Surrogate-model predictions

ML-predicted HSE06 run on hafnium orthosilicate (HfSiO4) (I4_1/amd), cobalt–tantalum complex (Co_i–Ta_Hf) finished: binding energy (positive if they attract) (Ta_Hf(-3) + Co_i(-1) → Ta_Hf–Co_i(-4)) = 0.92 eV
ML-HSE06 run on α-quartz SiO2 (P3221), As on Si's site next to B on Si's site finished: binding energy (positive if they attract) (Fermi level at the conduction band's bottom) = -0.58 eV
estimated HSE06 run on wurtzite aluminium nitride (P6_3mc), iron–lithium complex (Fe_i–Li_Al) finished: binding energy (positive if they attract) (Li_Al(-1) + Fe_i(+2) → Li_Al–Fe_i(+1)) = 3.01 eV
estimated HSE06 run on 2H-tungsten(IV) selenide (P6_3/mmc), beryllium–antimony complex (Be_i–Sb_W) finished: binding energy (positive if they attract) (between neutral defects) = 1.65 eV
ML-HSE06 run on cubic indium sesquioxide, zinc–tellurium complex (Zn_In–Te_O) finished: binding energy (positive if they attract) (Te_O(+4) + Zn_In(+1) → Te_O–Zn_In(+5)) = 3.81 eV
ML-estimated HSE06 run on ordered Hf0.5Zr0.5O2 (Pc), manganese–silicon complex (Mn_i–Si_Hf), long-range-ordered alloy finished: binding energy (positive if they attract) (Si_Hf(0) + Mn_i(-1) → Si_Hf–Mn_i(-1)) = 1.27 eV
ML-predicted HSE06 run on cubic diamond (carbon), lithium–phosphorus complex (Li_i–P_C) finished: binding energy (positive if they attract) (P_C(0) + Li_i(0) → P_C–Li_i(0)) = 2.61 eV
surrogate HSE06 run on beta-gallia, zinc–tantalum complex (Zn_Ga–Ta_Ga) finished: binding energy (positive if they attract) (Fermi level at mid-gap) = 1.03 eV
ML-predicted HSE06 run on rutile GeO2 (P42/mnm), Cu on Ge's site next to Mn on Ge's site finished: binding energy (positive if they attract) (Cu_Ge(-1) + Mn_Ge(0) → Cu_Ge–Mn_Ge(-1)) = 1.23 eV
ML-estimated HSE06 run on beta-Si3N4 (P63/m), Ca on Si's site next to Cd on Si's site finished: binding energy (positive if they attract) (between neutral defects) = 1.3 eV
ML-predicted HSE06 run on rhombohedral lanthanum aluminum oxide (R-3c), hydrogen–iron complex (H_i–Fe_La) finished: binding energy (positive if they attract) (Fe_La(+1) + H_i(+1) → Fe_La–H_i(+2)) = 0.73 eV
estimated HSE06 run on zinc-blende boron monoarsenide, rhenium–niobium complex (Re_B–Nb_B) finished: binding energy (positive if they attract) (between neutral defects) = 0.59 eV
ML-HSE06 run on zirconium orthosilicate (ZrSiO4) (I4_1/amd), lithium–aluminum complex (Li_i–Al_Si) finished: binding energy (positive if they attract) (Al_Si(-1) + Li_i(-1) → Al_Si–Li_i(-2)) = -0.12 eV
ML-predicted HSE06 run on hexagonal gallium(III) nitride, vacancy–silicon complex (V_Ga–Si_Ga) finished: binding energy (positive if they attract) (Si_Ga(+1) + v_Ga(-2) → Si_Ga–v_Ga(-1)) = 1.23 eV
ML-estimated HSE06 run on zincite (zinc(II) oxide), zirconium–fluorine complex (Zr_Zn–F_O) finished: binding energy (positive if they attract) (Fermi level at the valence band's top) = -1.17 eV
ML-estimated HSE06 run on indium gallium zinc oxide (InGaZnO4) (P2/m), tantalum–germanium complex (Ta_Ga–Ge_Ga), long-range-ordered alloy finished: binding energy (positive if they attract) (Ge_Ga(+1) + Ta_Ga(+2) → Ge_Ga–Ta_Ga(+3)) = -0.57 eV